Surrogate-model predictions

compound & system & theory & result \\
\hline
monoclinic HfO2 & single Ca atom replacing Hf adjacent to the Br-on-O substitution & ML-HSE06 & neutral-state association energy 5.14 eV \\
4H-SiC & complex of oxygen on the silicon site and a Sn_C substitution & estimated HSE06 & binding energy for O_Si(-1) + Sn_C(0) → O_Si–Sn_C(-1) 2.8 eV \\